Surrogate-model predictions

Compound, Case, Theory, Result
4H-SiC, B on Si's site next to Ba on C's site, ML-estimated HSE06, binding energy of the pair in charge state +1 3.12 eV
polar orthorhombic HfO2, single Cd atom replacing Hf directly beside one W atom in place of a host Hf atom, estimated HSE06, binding energy (positive if they attract) (Cd_Hf(-2) + W_Hf(-3) → Cd_Hf–W_Hf(-5)) -0.63 eV